Crystal & Method & Remark & Rigid work of separation [J/m²] \\
\hline
a-ZrO$_{2}$ covered by Mg$_{3}$Au, with 7 O/nm² at the interface & ML-DFT-r2SCAN & a learned potential made the glass & 3.65 \\